* Y₁₀Ge₃Te₃ [No. 189]: ML-r2SCAN meta-GGA volume 26.2 Å³/atom
* WSi-terminated W₅Si₃(110) covered by Ir(001): ML-r²SCAN+rVV10 (remark: this method failed a lab check) work of adhesion (at most twice the metal's surface energy) 5.6 J/m²